# Properties predicted by machine learning for real and hypothetical materials (not calculations)

tetragonal lithium thallium silver sulfide (LiTl₅Ag₄S₁₀) (I4̄), paired Ag-on-S and S-on-Ag antisites, charge: 0
functional: ML-r²SCAN+rVV10
energy to exchange two nearby atoms: 1.65 eV

trigonal yttrium tin germanide (YSn₂Ge₂) (P3̄m1), paired Sn-on-Ge and Ge-on-Sn antisites, charge: 0
functional: ML-r2SCAN
energy to exchange two nearby atoms: 0.39 eV